Learned estimates of DFT results for possibly hypothetical materials (not simulated directly)

| Formula | Space group | Method | Formation energy per atom including spin-orbit coupling [eV atom⁻¹] |
|---|---|---|---|
| KCsRuF6 | I-4m2 | ML-r²SCAN | -2.6 |